Surrogate-model predictions for known or invented materials (not calculations)

Calculations on amorphous Ge16As7Se43S34 with ML-HSE (remark: a learned potential made the glass) yield a predicted band gap (tail states excluded) of 2.65 eV.
With ML-r²SCAN, we obtain for a-La0.61Te0.39O1.032N0.442 (remark: a learned potential made the glass) a predicted bandgap energy with band tails included of 2.32 eV.
Calculations on a-Ge10Sb18Te63Se9 with ML-r2SCAN+D3 (remark: a learned potential made the glass) yield a predicted band gap (tail states excluded) of 0.98 eV.
Calculations on a-(SrO)0.337(TiO2)0.293(SiO2)0.283(Sc2O3)0.087 with ML-HSE (remark: a learned potential made the glass) yield a predicted bandgap energy with band tails included of 4.75 eV.
With ML-HSE, we obtain for a-La0.67Si0.25Sc0.08O1.182N0.295 (remark: a learned potential made the glass) a predicted bandgap energy with band tails included of 3.98 eV.
With ML-r²SCAN, we obtain for a-Si0.95Al0.05O1.64N0.224 (remark: a learned potential made the glass) a predicted bandgap energy with band tails included of 4.28 eV.
Calculations on amorphous Si38Sr34Ta28 oxynitride with 23% N with ML-r²SCAN (remark: a learned potential made the glass) yield a predicted bandgap energy with band tails included of 3.03 eV.
Calculations on a-Si0.52Ta0.34Sr0.14O1.236N0.53 with ML-HSE (remark: a learned potential made the glass) yield a predicted bandgap energy with band tails included of 3.57 eV.
With ML-r²SCAN, we obtain for a-(Ga2O3)0.635(Al2O3)0.231(Sc2O3)0.058(MgO)0.077 (remark: a learned potential made the glass) a predicted bandgap energy with band tails included of 3.39 eV.
Calculations on a-Al18As25S57 with ML-r2SCAN+D3 (remark: a learned potential made the glass) yield a predicted band gap (tail states excluded) of 2.07 eV.
Calculations on a-Sc0.77Si0.23O1.175N0.294 with ML-HSE (remark: a learned potential made the glass) yield a predicted bandgap energy with band tails included of 4.16 eV.
Calculations on a-Y0.48Si0.35Sc0.17O1.198N0.318 with ML-r²SCAN (remark: a learned potential made the glass) yield a predicted bandgap energy with band tails included of 3.47 eV.
Calculations on a-Ga9Ge20Te48Se23 with ML-r2SCAN+D3 (remark: a learned potential made the glass) yield a predicted band gap (tail states excluded) of 1.08 eV.
With ML-HSE, we obtain for a-Ge8As12Te80 (remark: a learned potential made the glass) a predicted band gap (tail states excluded) of 1.22 eV.
With ML-HSE, we obtain for amorphous Al41Sc31La28 oxide (remark: a learned potential made the glass) a predicted bandgap energy with band tails included of 5.22 eV.
Calculations on a-(SiO2)0.63(Y2O3)0.212(MgO)0.158 with ML-HSE (remark: a learned potential made the glass) yield a predicted bandgap energy with band tails included of 5.68 eV.
With ML-HSE, we obtain for a-(MgO)0.5(TiO2)0.43(SiO2)0.07 (remark: a learned potential made the glass) a predicted bandgap energy with band tails included of 4.32 eV.
With ML-r2SCAN+D3, we obtain for a-Ge44As56 (remark: a learned potential made the glass) a predicted band gap (tail states excluded) of 1.32 eV.
With ML-HSE, we obtain for amorphous Si65Sr35 oxynitride with 27% N (remark: a learned potential made the glass) a predicted bandgap energy with band tails included of 4.26 eV.
With ML-r²SCAN, we obtain for a-(SrO)0.424(SiO2)0.4(La2O3)0.176 (remark: a learned potential made the glass) a predicted bandgap energy with band tails included of 4.16 eV.
With ML-HSE, we obtain for a-Ge36Sb18Se46 (remark: a learned potential made the glass) a predicted band gap (tail states excluded) of 1.60 eV.
Calculations on a-(SiO2)0.508(SrO)0.387(Y2O3)0.105 with ML-HSE (remark: a learned potential made the glass) yield a predicted bandgap energy with band tails included of 5.39 eV.
With ML-HSE, we obtain for a-Y0.51Te0.44Ta0.05O1.201N0.379 (remark: a learned potential made the glass) a predicted bandgap energy with band tails included of 3.20 eV.
Calculations on a-As50S50 (at.%) with ML-HSE (remark: a learned potential made the glass) yield a predicted band gap (tail states excluded) of 2.45 eV.